Surrogate-model predictions

compound  method  remark  work of separation [J m⁻²]
I41/amd Mo2N(001) on I-42m Cu2CdSnTe4(001)  ML-predicted r2SCAN+rVV10  this method failed a lab check: work of separation  1.9
R-3c Ti2O3(11-20) on Pmmn Ag3Sn(001)  ML-predicted r2SCAN+rVV10  -  1
NiGe (001) [Pnma] on top of NiMnSb (110) [F-43m]  ML-predicted r2SCAN+rVV10  -  2.2
Fm-3m Al(110) on P3121 BeF2(10-11)  ML-predicted r2SCAN+rVV10  this method failed a lab check: work of separation  0.6
Au (111) [Fm-3m] on top of Ba2ZnO3 (001) [C2/c]  ML-predicted r2SCAN+rVV10  this method failed a lab check: work of separation  0.9
Pm-3m LaZn(110) on Pm-3m FeCo(110)  ML-predicted r2SCAN+rVV10  -  3.1
Cmcm TaB(010) on R-3m KNdS2(0001)  ML-predicted r2SCAN+rVV10  this method failed a lab check: work of separation  0.7
C-terminated tungsten carbide-structured WC (0001) covered by Nb (110)  ML-predicted r2SCAN+rVV10  this method has passed no lab check, and failed one on pairs that react  7.9